Neural-network predictions for real and hypothetical materials (not simulated directly)

Calculations on La2PdAu3Sn4 (P-4m2, #115) with ML-DFT-r2SCAN yield a plasma frequency ω_p of 4.41 eV.
With ML-r²SCAN+rVV10 with HSE06 band edges, we obtain for the YF3 (111)/Be (0001) interface a Φ_Bn of 4.09 eV.
With ML-r²SCAN+U, we obtain for PuOCl (P4/nmm, #129) a hole mass of 13.0 m_e.
Calculations on 1L MoSi2N4 contacted by TaN (100) with ML-r²SCAN+rVV10 yield an unrelaxed work of separation W_sep of 0.85 J m-2.
With ML-DFT-r2SCAN, we obtain for the (11-20) face of Mg2B2MoIr6Rh7 (P-3m1, #164) a specific surface energy of 2.46 J m-2.
Calculations on substitutional N on the S site (NS) in SiS2 (P2_1/c, #14) with ML-r²SCAN+rVV10 with HSE06 band edges (remark: further charges may be stable) yield a transition level ε(0/+1) measured from the VBM of 0.69 eV.
Calculations on the (10-11) face of Mg3Al2As4 (P-3m1, #164) (from the bulk band edges) with ML-DFT-HSE06 yield an ionization potential of 4.25 eV.
Calculations on amorphous In59La41 oxide with ML-r²SCAN+rVV10 (remark: a learned potential made the glass) yield a volumetric mass density of 6.54 g/cc.
With ML-DFT-r2SCAN, we obtain for the (10-10) face of ErPdNi (P-62m, #189) a specific surface energy of 1.57 J m-2.
Calculations on Sr4Zr3Ti3O16 (C2, #5) with ML-r²SCAN0 yield an estimated VBM–CBM gap of 5.18 eV.
With ML-HSE06 + spin-orbit coupling, we obtain for In0.3125Ga0.6875As0.1875Sb0.8125/In0.9375Ga0.0625P on InAs(001) (remark: this method failed a lab check) a valence band discontinuity ΔE_v (positive if higher in In0.3125Ga0.6875As0.1875Sb0.8125) of 0.81 eV.
Calculations on Bi3S4 (C2/m, #12) with ML-r²SCAN+rVV10 yield a formation enthalpy of -0.32 eV per atom.